crystal  theory  remark  Φm,eff [eV]
largely disordered Y3Mo in contact with a-Al2O3, with 4.5 O/nm² at the interface  ML-r2SCAN  a learned potential made the glass; this method failed a lab check  3.15
CrCu in contact with a-HfO2  ML-r2SCAN  a learned potential made the glass; this method failed a lab check  3.93
NiAg on amorphous Al2O3  ML-r2SCAN  a learned potential made the glass; this method failed a lab check  4.14
BiTa in contact with a-HfO2  ML-r2SCAN  a learned potential made the glass; this method failed a lab check  4.25
Mg3Ba on amorphous ZrO2 with 4.5 O/nm² between them  ML-r2SCAN  a learned potential made the glass; this method failed a lab check  3.47
Al3Ba in contact with a-HfO2  ML-r2SCAN  a learned potential made the glass; this method failed a lab check  3.29
largely disordered LaNb in contact with a-HfO2  ML-r2SCAN  a learned potential made the glass; this method failed a lab check  3.34
Hf3Sn in contact with a-Al2O3  ML-r2SCAN  a learned potential made the glass; this method failed a lab check  3.79
Ga3Lu on amorphous ZrO2 with 4.5 O/nm² between them  ML-r2SCAN  a learned potential made the glass; this method failed a lab check  3.83
crystalline WN in contact with a-SiO2  ML-r2SCAN  a learned potential made the glass; this method failed a lab check  4.36
Sb3W on amorphous HfSiO4 with 4.5 O/nm² between them  ML-r2SCAN  a learned potential made the glass; this method failed a lab check  5.03
Tl3W in contact with a-HfO2  ML-r2SCAN  a learned potential made the glass; this method failed a lab check  3.87